Values estimated by a neural network for real and hypothetical materials (not calculations)

Calculations on a (10-11) slab of rhombohedral Ag$_{2}$GeTeO$_{6}$ in R3, rhombohedral with ML-PBEsol yield an ionization potential of 5.9 eV.

With ML-r2SCAN+rVV10 with HSE06 band edges, we obtain for the scheelite-type SrMoO$_{4}$ (112)/Ir (111) interface a Φ$_{Bn}$ of 1.6 eV.

With ML-r2SCAN+rVV10 with HSE06 band edges, we obtain for the cubic CdSe (110)/tetragonal Cu$_{2}$CdGeSe$_{4}$ (001) heterointerface a barrier height for holes going from CdSe to Cu$_{2}$CdGeSe$_{4}$ of -0.9 eV.

With an ML model of a dielectric-dependent hybrid + spin-orbit coupling, we obtain for β-Al1.25In0.5Ga0.25O3/β-Al0.75Ga1.25O3 on β-AlScO3(−201) (remark: this method failed a lab check) a barrier height for holes going from β-Al$_{1.25}$In$_{0.5}$Ga$_{0.25}$O$_{3}$ to β-Al$_{0.75}$Ga$_{1.25}$O$_{3}$ of 0.3 eV.

Calculations on cubic Be$_{3}$AsN in Pm-3m, cubic with ML-r2SCAN yield a heat of formation of -0.3 eV per atom.

Calculations on an indium-for-cadmium substitution (In$_{\mathrm{Cd}}$) in rhombohedral AlCdAsSe in R3m, rhombohedral with ML-HSE06 (remark: further charges may be stable) yield a (1+/0) donor level above the valence band of 2.0 eV.

Calculations on a europium-for-zinc substitution (Eu$_{\mathrm{Zn}}$) in trirutile zinc antimonate (in the growth regime where the defect forms most readily) with ML-r2SCAN with HSE06 band edges (remark: further charges may be stable) yield a midgap formation energy of 0.5 eV.

Calculations on a phosphorus-on-arsenic antisite defect (P$_{\mathrm{As}}$) in tetragonal Al$_{2}$PAs in I-42d, tetragonal (in the growth regime where the defect forms most readily) with ML-r2SCAN+rVV10 with HSE06 band edges (remark: further charges may be stable) yield a midgap formation energy of 0.1 eV.

With ML-r2SCAN+rVV10, we obtain for body-centered cubic W (110)/cubic CuI (110) (remark: this method failed a lab check) a W$_{sep}$ of 1.7 J m-2.

Calculations on tetragonal Ni$_{6}$MnZr in P4/mmm, tetragonal with ML-r2SCAN yield a K$_{0}$ of 184 GPa.

Calculations on rhombohedral Nb$_{4}$CdNa$_{2}$O$_{8}$ in R-3m, rhombohedral with ML-HSE06 yield a predicted energy gap of 1.9 eV.

Calculations on the Ta (110)/1L-WSi$_{2}$N$_{4}$ contact with ML-r2SCAN+rVV10 with HSE06 band edges (remark: this method failed a lab check) yield a Φ$_{Bn}$ of 1.3 eV.

Calculations on In2(CN2)3 in R-3c with ML-r2SCAN yield an ε$_{∞}$ of 3.8.

Calculations on a (20-1) slab of monoclinic NpCu$_{2}$K$_{2}$Se$_{4}$ in C2/m, monoclinic with ML-r2SCAN+rVV10 yield an ionization potential of 3.6 eV.

Calculations on orthorhombic Ni$_{3}$Tb$_{2}$B$_{6}$ in Cmmm, orthorhombic with ML-r2SCAN yield a K$_{0}$ of 196 GPa.

Calculations on a-Ga$_{6}$As$_{3}$Te$_{86}$Se$_{5}$ (at.%) with ML-r2SCAN+D3 (remark: a learned potential made the glass) yield a predicted band gap (tail states excluded) of 0.9 eV.